Properties predicted by machine learning for materials that may not exist (not calculations).

| Formula | Functional | Remark | Predicted gap without tail states [eV] |
|---|---|---|---|
| a-As38Ge28S18Se16 | ML-r²SCAN+D3 | a learned potential made the glass | 1.43 |
| a-As18Ga4Ge17Se61 | ML-r²SCAN+D3 | a learned potential made the glass | 1.72 |
| a-As7Ge5Se88 | ML-r²SCAN+D3 | a learned potential made the glass | 1.66 |
| a-Ge15S68Se17 | ML-r²SCAN+D3 | a learned potential made the glass | 2.25 |